4H-SiC with a P0.7B0.3O2.2 overlayer
functional: ML-r2SCAN with hybrid band edges
remark: a learned potential made the glass; this method failed a lab check
conduction band offset ΔEc (positive if lower in the semiconductor): 4.68 eV

tetragonal SrHBr(001) covered by B2 TiTc(100)
functional: ML-r2SCAN+rVV10 with HSE06 band edges
remark: this method failed a lab check
electron Schottky barrier: 1.20 eV

ordered ZnTe0.25S0.75 (space group R3m)
functional: ML-r2SCAN meta-GGA
electron effective mass: 0.189 m₀

Mo2Tc2H3 (space group P-3m1)
functional: ML-r2SCAN meta-GGA
shear modulus G: 154 GPa

interface between Sn3Ru and HfO2
functional: ML-r2SCAN meta-GGA
remark: a learned potential made the glass; this method failed a lab check
effective work function (EWF): 4.25 eV

amorphous SiO2/HfO2 with an oxide layer of 75% Ac and 25% Ti
functional: ML-r2SCAN meta-GGA
remark: a learned potential made the glass; this method failed a lab check; the HfO2 is largely crystalline
shift in threshold voltage: -0.493 V

AgCd2InS4 (space group Pmn21), Ag migration by the vacancy mechanism, charge: 1, path: the easiest
functional: ML-r2SCAN on a learned potential's paths
diffusion energy barrier: 1.24 eV

junction between GaPSb (43.75% Sb) and In0.0625Ga0.9375P0.25Sb0.75 grown on Al0.9375Ga0.0625Sb(001)
functional: ML-HSE06 + SOC
remark: this method failed a lab check
valence band offset ΔEv (positive if lower in the second layer): -0.07 eV

Cd2Ga2S5 (space group C2)
functional: ML-HSE06 hybrid DFT
estimated band gap Eg: 2.86 eV

TiN(001) on B-ended AlB2(0001) (aluminium diboride structure)
functional: ML-r2SCAN+rVV10
remark: this method failed a lab check
interface separation energy: 1.99 J/m2

amorphous Te-W-Zr-O (cation ratio Te:W:Zr = 59:32:9)
functional: ML-r2SCAN with HSE06's shift
remark: a learned potential made the glass; this method failed a lab check
estimated optical band gap (Tauc): 3.64 eV

Pm-3m NdZn(111) on P2/c GdTaO4(010)
functional: ML-r2SCAN+rVV10 with HSE06 band edges
remark: this method failed a lab check; 4f levels left out
electron Schottky barrier: 0.62 eV

AgCaPr5C2Br10 (space group Cm)
functional: ML-r2SCAN meta-GGA
bulk modulus K: 26.4 GPa

Zn2YO2N (space group Cmc21), neutral zinc monovacancy, at the Zn-rich extreme
functional: ML-r2SCAN meta-GGA
formation energy: 4.32 eV

Hf2Mn (space group Pnma)
functional: ML-r2SCAN+rVV10
E_form: -0.01 eV/atom

Sr2MgCdAs2Se(11-20) surface (space group P63mc)
functional: ML-r2SCAN meta-GGA
surface energy σ: 0.71 J/m2